{"compound": "CaMnTe2", "space_group": "P-3m1", "method": "ML-r²SCAN+rVV10", "hole mass [m_e]": 0.51}
{"compound": "CsLaSSe", "space_group": "Ama2", "method": "ML-r²SCAN+rVV10", "hole mass [m_e]": 1.38}
{"compound": "C10H18SrHf12O6", "space_group": "P-1", "method": "ML-r²SCAN+rVV10", "hole mass [m_e]": 2.81}
{"compound": "BaBr2F5NPb", "space_group": "P-1", "method": "ML-HSE06 + SOC", "hole mass [m_e]": 1.97}
{"compound": "AgCdIS", "space_group": "P212121", "method": "ML-r²SCAN+rVV10", "hole mass [m_e]": 1.43}
{"compound": "Hg4O4Si", "space_group": "P42/mmc", "method": "ML-r²SCAN+rVV10", "hole mass [m_e]": 0.92}
{"compound": "Cd2K2SSe2", "space_group": "C2/m", "method": "ML-r²SCAN+rVV10", "hole mass [m_e]": 1.04}
{"compound": "Al2MgN4Ti", "space_group": "Pc", "method": "ML-r2SCAN meta-GGA", "hole mass [m_e]": 2.15}